melt-quenched amorphous AlMgBaSiOxNy (Al:Mg:Ba:Si = 43:23:19:15, O:N = 84:16) was studied in ML-r²SCAN+rVV10 (remark: a learned potential made the glass), where its formation energy equals -2.8 eV/atom.

melt-quenched amorphous Zn0.6Ga0.26W0.14O1.41 was studied in ML-r²SCAN+rVV10 (remark: a learned potential made the glass), where its formation energy equals -1.8 eV/atom.

Within ML-r²SCAN+rVV10, melt-quenched amorphous Al0.68Fe0.24N0.08 (ρ = 2.266 g/cm³) (remark: a learned potential made the glass) is found to have a formation energy of 0.0 eV/atom.

Within ML-r²SCAN+rVV10, melt-quenched amorphous B0.42Al0.31Hf0.27O1.635 (remark: a learned potential made the glass) is found to have a formation energy of -3.1 eV/atom.

amorphous Si65Al27Mg8 oxide was studied in ML-r²SCAN+rVV10 (remark: a learned potential made the glass), where its formation energy equals -3.0 eV/atom.

Within ML-r²SCAN+rVV10, melt-quenched amorphous SiGeOxNy (Si:Ge = 85:15, O:N = 71:29) (remark: a learned potential made the glass) is found to have a formation energy of -2.2 eV/atom.

melt-quenched amorphous AlSiBOxNy (Al:Si:B = 45:43:12, O:N = 80:20) was studied in ML-r²SCAN+rVV10 (remark: a learned potential made the glass), where its formation energy equals -2.6 eV/atom.

amorphous B77H13Pb10 at 1.892 g/cm³ was studied in ML-r²SCAN+rVV10 (remark: a learned potential made the glass), where its formation energy equals 0.1 eV/atom.

melt-quenched amorphous Hf0.7Ta0.19Zr0.11O2.095 was studied in ML-r²SCAN+rVV10 (remark: a learned potential made the glass), where its formation energy equals -3.6 eV/atom.

melt-quenched amorphous Y0.86Ti0.09Hf0.05O1.57 was studied in ML-r²SCAN+rVV10 (remark: a learned potential made the glass), where its formation energy equals -3.8 eV/atom.

melt-quenched amorphous Zr0.56Ti0.24Ta0.2O2.1 was studied in ML-r²SCAN+rVV10 (remark: a learned potential made the glass), where its formation energy equals -3.4 eV/atom.

amorphous Te88Si12 oxide was studied in ML-r²SCAN+rVV10 (remark: a learned potential made the glass), where its formation energy equals -1.3 eV/atom.

melt-quenched amorphous C-Si-H (25 at.% Si and 17 at.% H, balance C, ρ = 2.204 g/cm³) was studied in ML-r²SCAN+rVV10 (remark: a learned potential made the glass), where its formation energy equals 0.3 eV/atom.

melt-quenched amorphous Si0.65B0.29P0.06O1.885 was studied in ML-r²SCAN+rVV10 (remark: a learned potential made the glass), where its formation energy equals -2.8 eV/atom.

amorphous Ge29Sb10Te61 was studied in ML-r²SCAN+rVV10 (remark: a learned potential made the glass), where its formation energy equals 0.0 eV/atom.

melt-quenched amorphous In0.54Te0.24S0.22 was studied in ML-r²SCAN+rVV10 (remark: a learned potential made the glass), where its formation energy equals -0.4 eV/atom.

Within ML-r²SCAN+rVV10, amorphous Ta68Sb25Si7 oxide (remark: a learned potential made the glass) is found to have a formation energy of -2.7 eV/atom.

amorphous Sn55Al29Zn16 oxide was studied in ML-r²SCAN+rVV10 (remark: a learned potential made the glass), where its formation energy equals -2.1 eV/atom.

Within ML-r²SCAN+rVV10, amorphous Zn44Sb42Zr14 oxide (remark: a learned potential made the glass) is found to have a formation energy of -1.9 eV/atom.

melt-quenched amorphous Ta0.6Bi0.22Nb0.18O2.28 was studied in ML-r²SCAN+rVV10 (remark: a learned potential made the glass), where its formation energy equals -2.7 eV/atom.

Within ML-r²SCAN, a-W0.63Mo0.29Zr0.08 (remark: a learned potential made the glass) is found to have a formation energy of 0.4 eV/atom.

melt-quenched amorphous Si0.64K0.36O1.46 was studied in ML-r²SCAN+rVV10 (remark: a learned potential made the glass), where its formation energy equals -2.8 eV/atom.

melt-quenched amorphous Si0.07Se0.93 was studied in ML-r²SCAN+rVV10 (remark: a learned potential made the glass), where its formation energy equals 0.0 eV/atom.

Within ML-r²SCAN+rVV10, amorphous Nb46Ti34Ge20 oxide (remark: a learned potential made the glass) is found to have a formation energy of -2.8 eV/atom.